CaGeSe₂(1 1 0) in P4/mmm, No. 123
functional: ML-r2SCAN+rVV10
surface energy γ: 0.43 J/m^2

MgCd4Te5 in R3m, Al on Mg's site
functional: ML-DFT-HSE06
remark: further charges may be stable
donor level (+/0) above Ev: 1.79 eV

Hf₂OsIr(3 3 1) in Fm3̄m, No. 225
functional: ML-r2SCAN+rVV10
electron work function: 4.14 eV

Hf2SiO6 in P-1
functional: ML-DD-r2SCANH with spin-orbit coupling
predicted band-gap energy: 7.57 eV